Learned estimates of DFT results for possibly hypothetical materials

When a NiZn/3C-SiC(110) Schottky junction is calculated with ML-r²SCAN, the interface energy is 2.04 J/m².
When a V2B3/AlGaN2(000-1) Schottky junction is calculated with ML-r²SCAN, the interface energy is 2.06 J/m².
We ran ML-r²SCAN on a ZrB12/GaN(000-1) Schottky junction and found that its interface energy is 0.70 J/m².
When a Mo3Si/4H-SiC(0001) Schottky junction is calculated with ML-r²SCAN, the interface energy is 2.24 J/m².
We ran ML-r²SCAN on an AuGa2/β-Ga2O3(010) Schottky junction and found that its interface energy is 1.15 J/m².
When a Eu/ZnO(000-1) Schottky junction is calculated with ML-r²SCAN, the interface energy is -5.60 J/m².
When a Ta3Au/ZnO(10-10) Schottky junction is calculated with ML-r²SCAN, the interface energy is 0.00 J/m².
When an YZn3/Si(111) Schottky junction is calculated with ML-r²SCAN, the interface energy is 0.45 J/m².
When an YPt3/CdZnTe2(110) Schottky junction is calculated with ML-r²SCAN, the interface energy is 0.40 J/m².
When a CrB/AlSb(110) Schottky junction is calculated with ML-r²SCAN, the interface energy is 1.81 J/m².
We ran ML-r²SCAN on a LaCu2/GaN(0001) Schottky junction and found that its interface energy is 0.47 J/m².
When a Lu/ZnO(0001) Schottky junction is calculated with ML-r²SCAN, the interface energy is -7.10 J/m².
We ran ML-r²SCAN on Pt3Pb on AlGaAs2(001) and found that its interface energy is -0.52 J/m².
We ran ML-r²SCAN on a ZrGe/ZnTe(001) Schottky junction and found that its interface energy is 0.59 J/m².
We ran ML-r²SCAN on ScIr2 on GaSb(110) and found that its interface energy is 0.38 J/m².
When a PdZn/InAs(001) Schottky junction is calculated with ML-r²SCAN, the interface energy is 0.90 J/m².
We ran ML-r²SCAN on Au5Sn on GaN(000-1) and found that its interface energy is 0.83 J/m².
We ran ML-r²SCAN on a TiCu2Al/ZnO(10-10) Schottky junction and found that its interface energy is -0.83 J/m².
When a ZrIr3/AlGaAs2(110) Schottky junction is calculated with ML-r²SCAN, the interface energy is 0.61 J/m².
When a Ti2Cu3/ZnO(0001) Schottky junction is calculated with ML-r²SCAN, the interface energy is -2.84 J/m².
When a ScNi/3C-SiC(110) Schottky junction is calculated with ML-r²SCAN, the interface energy is 1.24 J/m².
We ran ML-r²SCAN on ScCu on AlGaN2(0001) and found that its interface energy is -1.01 J/m².
When an OsO2/Si(111) Schottky junction, with interfacial W is calculated with ML-r²SCAN, the interface energy is -3.78 J/m².
When RhSi on 6H-SiC(0001) is calculated with ML-r²SCAN, the interface energy is 1.74 J/m².